According to ML-HSE06+D3, indium yttrium oxide (InYO3) (R-3, no. 148) has an estimated electronic band gap of 4.67 eV.
According to ML-r2SCAN, melt-quenched amorphous La28.6Hf12.3O42.6N16.6 (remark: a learned potential made the glass) has a static dielectric constant of 25.6.
At the ML-r2SCAN with HSE06 band edges level, In-site Sn in calcium indium sulfide (Cccm, no. 66) (remark: further charges may be stable) shows an ε(0/+1) − Ev of 2.32 eV.
At the ML-r2SCAN with HSE06 band edges level, Sr on Sn's site in Sr3SnS4 (Pmmm) (in the growth that favours it most) (remark: further charges may be stable) shows an energy of defect formation with the Fermi level at the gap centre of -0.12 eV.
According to ML-r2SCAN, largely disordered Al3Ir on a HfO2 substrate, with 4.5 interfacial O atoms per nm² (remark: a learned potential made the glass; this method failed a lab check) has an effective work function of the metal on the dielectric of 3.54 eV.
At the ML-r2SCAN+rVV10 level, the (001) surface of PbNbO3 (P4mm) shows a γ_surf of 0.72 J m⁻².
At the ML-r2SCAN+U level, the (102) facet of lanthanum strontium oxide (La2SrO4) (P4_2/ncm, no. 138) (from the bulk band edges) shows an E_vac − E_VBM of 4.21 eV.
According to ML-r2SCAN+rVV10 with HSE06 band edges, a β-Mo2N (101) contact on rhombohedral MoS2 (0001), lattice match 2 (remark: this method failed a lab check) has an electron barrier height of 0.58 eV.
According to ML-r2SCAN+rVV10, amorphous Ta49Zr27Co16Ti8 oxide (remark: a learned potential made the glass) has a formation energy of -3.10 eV/atom.
At the ML-r2SCAN level, the FeGe/ZnS (110) interface shows an interface energy of 1.60 J m⁻².
According to ML-GW (G0W0 from r2SCAN), CuC3P2Te2 (P-4m2, no. 115) has an estimated electronic band gap of 0.93 eV.
According to ML-r2SCAN, magnesium manganese tungsten nitride (Mg2MnWN4) (Pmma, no. 51) has a G of 123 GPa.